# Estimates from a network trained on simulations for real and hypothetical materials (not first-principles results)

With ML-r²SCAN+rVV10 with HSE06 band edges, we obtain for the RuO₂ (110)–Bi₂Te₃ monolayer interface (remark: this method failed a lab check) an n-type Schottky barrier of -0.15 eV.
With ML-r²SCAN with HSE06 band edges, we obtain for a native molybdenum interstitial in Ge₃MoN₄ [No. 31] (remark: further charges may be stable) a transition level ε(0/+) measured from the VBM of 1.03 eV.
Calculations on a neutral Ir vacancy in IrPd2Bi4 [C2/m] (Ir-rich) with ML-r²SCAN yield an E_form of 0.31 eV.
Calculations on Ni2P2Se3S3 [P42/m] with ML-HSE06 yield an estimated E_gap of 2.30 eV.
With ML-r²SCAN, we obtain for the NiSi/N-terminated diamond (111) interface an interfacial energy γ of 4.95 J/m^2.
With ML-r²SCAN, we obtain for a dilute Ba solute in Rh [P63/mmc] an impurity solution energy relative to its pure element of 3.95 eV.
With ML-r²SCAN, we obtain for the (11-21) surface of Lu13Nb3Te8O43 [P-31m] an IP of 5.71 eV.
Calculations on a SiGe (Ge fraction 0.78125)/SiGe (Ge fraction 0.75) heterostructure, (001) orientation, at the in-plane lattice constant of Si₀.₈₇₅Sn₀.₁₂₅ with ML-HSE06 + SOC (remark: this method failed a lab check) yield a valence-band offset (first layer minus the second layer) of 0.04 eV.
Calculations on a substitutional potassium impurity at the barium site in barium indium aluminum telluride (BaInAlTe₄) [No. 12] with ML-DD-RSH-CAM (remark: further charges may be stable) yield a transition level ε(-/0) measured from the VBM of 0.18 eV.
Calculations on KBr (100) covered by WSe₂ (0001) with ML-r²SCAN+rVV10 with HSE06 band edges yield a valence-band offset (film minus the substrate) of 1.60 eV.
With ML-r²SCAN, we obtain for hafnium lanthanum bismuth oxide glass (Hf₀.₆₁La₀.₂₁Bi₀.₁₈O₁.₈₀₅) (remark: a learned potential made the glass) a zero-frequency dielectric constant of 22.2.
Calculations on a Ru₃Zn gate electrode on a-HfO₂ with ML-r²SCAN (remark: a learned potential made the glass) yield an unrelaxed work of separation of 1.64 J/m^2.